Estimated by a model fitted to DFT

surrogate r2SCAN+rVV10 predicts that Pnma Cr3C2(001) with a Fm-3m GdSb(100) overlayer has a work of separation W_sep of 2.77 J/m².
surrogate r2SCAN+rVV10 predicts that P-62m TaN(10-10) with a Pm-3n Nb3Au(100) overlayer has a work of separation W_sep of 5.07 J/m².
surrogate r2SCAN+rVV10 gives P2/c LuTaO4(010) with a P-62m TaN(10-10) overlayer (remark: this method failed a lab check: work of separation) a work of separation W_sep of 1.96 J/m².
surrogate r2SCAN+rVV10 predicts that F-43m AlSb(100) with a P6_3/mmc Hf(10-11) overlayer (remark: this method failed a lab check: work of separation) has a work of separation W_sep of 2.51 J/m².
surrogate r2SCAN+rVV10 gives the interface between Al(001) and PbF2(111) (remark: this method failed a lab check: a work of adhesion's change between two substrates) a work of separation W_sep of 0.95 J/m².
surrogate r2SCAN+rVV10 gives Cmcm CaPtO3(110) with a Fm-3m K2Se(110) overlayer a work of separation W_sep of 1.22 J/m².
surrogate r2SCAN+rVV10 predicts that I-4 Ti3Ge(110) on Cmcm ZrSi(010) has a work of separation W_sep of 2.76 J/m².
surrogate r2SCAN+rVV10 predicts that the interface between W(110) and KCl(110) (remark: this method failed a lab check: a work of adhesion's change between two substrates) has a work of separation W_sep of 0.58 J/m².
surrogate r2SCAN+rVV10 gives Pm-3m ScRh3(110) on Pm-3m MgAg(111) a work of separation W_sep of 3.4 J/m².
surrogate r2SCAN+rVV10 gives Pnma GeSe(001) on F-43m AlP(110) a work of separation W_sep of 0.74 J/m².
surrogate r2SCAN+rVV10 predicts that Pnma BaBr2(001) with a P2_1/c Ba2Bi2O5(10-1) overlayer has a work of separation W_sep of 0.49 J/m².
surrogate r2SCAN+rVV10 gives C2/m TaSb2(20-1) with an Im-3m Nb(110) overlayer a work of separation W_sep of 2.86 J/m².
surrogate r2SCAN+rVV10 predicts that P6/mmm LaZn5(11-21) on P43212 Y2Ge2O7(001) (remark: this method failed a lab check: work of separation) has a work of separation W_sep of 1.29 J/m².
surrogate r2SCAN+rVV10 predicts that Pm-3m YMg(110) with an Imm2 Cu2SnTe3(010) overlayer has a work of separation W_sep of 1.58 J/m².
surrogate r2SCAN+rVV10 gives Fm-3m CaO(100) with a R-3m B(01-12) overlayer a work of separation W_sep of 1.81 J/m².
surrogate r2SCAN+rVV10 gives R-3m TlBiS2(0001) with a P6_3/mmc Os(0001) overlayer (remark: this method failed a lab check: work of separation) a work of separation W_sep of 0.93 J/m².
surrogate r2SCAN+rVV10 predicts that Pmc2_1 AlGaN2(110) [wurtzite (10-10)] with a Pbcn W2C(111) overlayer (remark: this method failed a lab check: work of separation) has a work of separation W_sep of 2.8 J/m².
surrogate r2SCAN+rVV10 gives Pmmn Cu3Sn(100) on Pm-3m Pd3Sn(111) a work of separation W_sep of 2.89 J/m².
surrogate r2SCAN+rVV10 predicts that P4/nmm Ba2OTe(001) on P63/mmc BaAgSb(10-10) has a work of separation W_sep of 0.38 J/m².
surrogate r2SCAN+rVV10 gives P4/nmm TaMoN(001) on Pm-3m FeNi3(100) a work of separation W_sep of 2.88 J/m².
surrogate r2SCAN+rVV10 predicts that Pnnm CaCl2(100) with a Fd-3m Ti2C(100) overlayer (remark: this method failed a lab check: work of separation) has a work of separation W_sep of 0.79 J/m².
surrogate r2SCAN+rVV10 gives I4/mmm TiH2(101) on Fm-3m Rh(100) a work of separation W_sep of 4.35 J/m².
surrogate r2SCAN+rVV10 predicts that P-4m2 InGaP2(112) [zincblende (110)] with a Pm-3m YB6(110) overlayer (remark: this method failed a lab check: work of separation) has a work of separation W_sep of 1.89 J/m².
surrogate r2SCAN+rVV10 gives I4/mcm Nb5Si3(100) with an I4/mmm TaNi2(001) overlayer a work of separation W_sep of 4.55 J/m².